Properties predicted by machine learning for possibly hypothetical materials (not calculations)

When ZnTi4(PO4)6 (space group R-3) is calculated with ML-r²SCAN + spin-orbit coupling, the SOC-induced spin-splitting parameter α (conduction band) is 0.0000 eV Å. We ran ML-r²SCAN shifted to the HSE06 gap + spin-orbit coupling on K4CdHgGePb (space group Amm2) and found that its optical absorption edge at 1 μm⁻¹ (direct transitions only) is 0.67 eV. When ZrMoNb4 (space group C2/m) is calculated with ML-r²SCAN, the average interband ε₂ between 800 and 2500 nm is 48.1. We ran ML-r²SCAN on Hf3Ni9Pt4Au8 (space group C2/m) and found that its cohesive energy is 4.96 eV atom⁻¹. When Mg3GaBi (space group Cmcm) is calculated with ML-r²SCAN+rVV10, the ρ0 × λ is 17.9 ×10⁻¹⁶ Ω m². We ran ML-r²SCAN on La3Rh2PtY3 (space group P-62m) and found that its worst-axis ρ0λ is 28.2 ×10⁻¹⁶ Ω m². When Y8AsIr3In4 (space group R-3m) is calculated with ML-r²SCAN+rVV10, the density of states at the Fermi level is 0.61 per eV per atom. We ran ML-r²SCAN+rVV10 on UBrCl2 (space group Cmcm) and found that its cohesive energy is 4.58 eV atom⁻¹. We ran ML-r²SCAN on LuHfTaN4 (space group P2_1) and found that its predicted band-gap deformation potential dE_g/d ln V is 2.87 eV. We ran ML-r²SCAN on Cu6Si3Ir8Au4 (space group R3m) and found that its ρ0 × λ is 13.1 ×10⁻¹⁶ Ω m². When SrPdAg2Ga4 (space group R-3m) is calculated with ML-r²SCAN, the minimum plasma frequency is 2.15 eV. We ran ML-r²SCAN on Mg14U3Zn7Si9 (space group Pmma) and found that its elastic stiffness constant C66 is 50.7 GPa. We ran ML-r²SCAN+rVV10, against HSE06's band edges on a Cr-for-As substitution (Cr_As) in arsenic monosulfide (space group P2_1/c) and found that its depth of the defect's deepest level from the nearer band edge is 0.78 eV. We ran ML-r²SCAN on TaNbMo2B4 (space group Pm) and found that its ε2^inter(5 eV) is 13.2. We ran ML-r²SCAN+rVV10 with HSE06 band edges on cubic Au(100)/cubic CuI(110) (remark: this method failed a lab check) and found that its p-type Schottky barrier height is 0.75 eV. We ran ML-r²SCAN on the (100) LaAu2Zn4 surface (space group P4_2/mnm) and found that its directionally averaged tensile surface stress is 0.67 N/m.